Estimates, from a fitted model

Columns: ML-estimated fundamental band gap [electron-volts]; ML-estimated Debye temperature [kelvin]
CoAgSe2, 0.42, 210
Ba1.6Sr0.4AlTaO6, 4.5, 480
BaHg3(TeCl3)2, 3.0, 130
NaAl6InSiS13, 3.3, 320
Sn2SeI2, 1.4, 140
Cs2LiInBr6, 3.8, 140
AgHgAsSe3 (Cc), 1.4, 140
OsGaTe (P21/c), 0.71, 250
Pd2CoTeO6, 1.5, 380
Eu3H10PI, 2.2, 250
La3In0.8Ga0.2Ge0.5S7, 2.6, 280
ZnHg2Se3, 0.55, 170
PbPO3, 4.3, 270
CaCd6V2As8, 0.54, 210
Cs3Sr2TaO6, 4.2, 230
TeGeRu, 0.60, 360